Machine-learned estimates follow: all values approximate what the named method would give, and none is a calculation or measurement. Some random noise has been added.

Our ML-estimated HSE06 estimate of the defect-pair binding energy for the W_Ge substitutional defect as a nearest neighbour of the Co_i defect in quartz-type GeO2 (remark: all defects neutral) is about 3.0 eV.
With exchange and correlation described by ML-estimated HSE06, the binding energy (drop in energy from two distant neutral defects to one neutral pair) for anatase TiO2 containing the C-on-O substitution and a single P atom replacing Ti as nearest neighbours is 2.69 eV.
In ML-estimated r2SCAN, the bulk-to-interface segregation energy associated with S on a host lattice site at the YAu/Si(110) interface (remark: an idealized interface) is -3.3 eV.
ML-estimated r2SCAN relaxed film-substrate work of separation for rock salt-type TaN(110) covered first with 4.9e14 Ti atoms per square centimetre and then with W(110) (remark: not checked against measurements): 3.7 J/m2.
The short answer is that the ML-estimated HSE06 neutral-pair binding energy (positive when the pair is more stable than its separate neutral parts) for C occupying one Ga site in the first coordination shell of Bi on the O sublattice in Ga2O3 is about 1.83 eV.
As for interstitial S at an interface site in the Os/Si(001) stack (remark: an idealized interface), the segregation energy (dopant energy at the best interface site minus that inside the semiconductor) with ML-estimated r2SCAN comes out at about -2.28 eV.
Turning to anatase TiO2 containing an empty Ti lattice site and interstitial Au as nearest neighbours (remark: all defects neutral), the ML-estimated HSE06 pairwise binding energy amounts to 3.8 eV.
The ML-estimated HSE06 result for the pair binding energy (energy of the isolated neutral defects minus that of the neutral pair) of SnO2 (P42/mnm) with one Al atom in an interstitial position sitting right next to Ni substituting for Sn is 4.1 eV.
The dopant segregation energy (positive if the dopant prefers the semiconductor interior to every interface site) that ML-estimated r2SCAN assigns to the Ir2Si/SiGe(110) heterointerface hosting the Sn_Si substitutional defect (remark: an idealized interface) is about -0.2 eV.
Evaluating the defect-defect binding energy for the first-neighbour pair formed by a single Cu interstitial and Br at a site normally held by Si in SiGe, ordered as zinc blende (the real alloy is random) (remark: all defects neutral) with ML-estimated HSE06 gives 1.5 eV.
The segregation energy for the Nb interstitial at the junction of ScGe and Si(110) (remark: an idealized interface), according to ML-estimated r2SCAN, is -2.8 eV.
